crystal	space group	functional	remark	result
PbZr0.25Ti0.75O3/Sr0.5Pb0.5HfO3 heterojunction, coherently strained to (001)-oriented SrTiO3	-	an ML model of a dielectric-dependent hybrid+SOC	this method failed a lab check	band offset CBM(Sr0.5Pb0.5HfO3) − CBM(PbZr0.25Ti0.75O3) 1.35 eV
Cu8 Fe4 Ni2 O21 Sb2 Sc2	P1	ML-r2SCAN+U	-	modulus of rigidity (G) 47.9 GPa